# ML estimates for materials that may not exist (not calculations)

Calculations on P63/mmc CuScO2(11-22) on P4mm BaTiO3(110) with ML-r²SCAN+rVV10 (remark: this method failed a lab check) yield an interface separation energy of 1.74 J/m2.

With ML-r²SCAN+rVV10, we obtain for the Mg (0001)–OsB2 (210) interface (remark: this method failed a lab check) a work of interfacial separation per unit area of 2.59 J/m2.

Calculations on the InSb/InAsP (P fraction 0.625) heterojunction (substrate: InAs(001)) with ML-HSE06 + SOC (remark: this method failed a lab check) yield a VBO (InSb − InAs0.375P0.625) of 1.07 eV.

Calculations on Ta2CoRhSn2 [Pm] with ML-r2SCAN yield an effective hole mass of 1.26 m_0.

Calculations on SrMgGe2O6 [C2/c] with ML-r2SCAN yield a low-frequency dielectric constant of 9.0.

Calculations on the (010) surface of Zr3O3N2 [P-1] with ML-r2SCAN yield a specific surface energy of 1.15 J/m2.

Calculations on monolayer MoSSe (S side down) on Ti(0001) with ML-r²SCAN+rVV10 with HSE06 band edges (remark: this method failed a lab check) yield a Schottky barrier to the conduction band of 0.80 eV.

With ML-r2SCAN, we obtain for the (0001) face of Lu2CoSc3 [P-3m1] a work function of 3.08 eV.

With ML-HSE06, we obtain for Co5RhPt2 [I4/mmm] a predicted energy gap of 0.00 eV.

With ML-r²SCAN with HSE06 band edges, we obtain for As vacancy in LiBeAsO4 [Pnna] (in the growth that favours it most) (remark: further charges may be stable) a formation energy with the Fermi level at midgap of 6.66 eV.

With ML-r²SCAN+rVV10, we obtain for amorphous Si68Al32 oxynitride with 31% N (remark: a learned potential made the glass) a formation energy of -2.36 eV per atom.

With ML-r²SCAN with HSE06 band edges, we obtain for a film of Pt5Ga3 on Si (100), with H segregated at the interface (remark: this method failed a lab check) a Schottky barrier to the conduction band of 0.68 eV.